Estimates, from a fitted model

# ML-estimated band-gap energy [eV]; ML-estimated shear modulus [GPa]; ML-estimated Debye temperature [kelvin]; ML-estimated high-frequency dielectric constant; ML-estimated bulk modulus [GPa]
Dy$_{3}$AlS$_{6}$ | 2.92 34 295 5.8 77
R$\bar{3}$m BiLiSe$_{2}$ | 0.35 22 209 12.4 42.1
Sr$_{2}$ZnP$_{2}$ | 1.68 31 314 7.8 52
AgCs$_{2}$I$_{6}$Y | 3.31 7.3 112 3.88 15.1
K$_{2}$Ba$_{3}$Ge$_{2}$S$_{8}$ | 3.42 15 211 4.42 27.2
Rb$_{2}$PtO$_{2}$ | 2.05 29 243 4.25 64
Gd$_{6}$Cu$_{2}$Ge$_{3}$O$_{17}$ | 2.89 57 388 4.03 142
LiTeAsPt | 0.51 23 207 15.4 69